Surrogate-model predictions

Within surrogate r²SCAN+rVV10, an aluminum phosphide (110)/LiC(011) stack is found to have a work of separation of 0.72 J/m².
Within surrogate r²SCAN+rVV10, Pnnm RuAs2(010) on R-3m Ba3Nb2O8(0001) is found to have a work of separation of 0.4 J/m².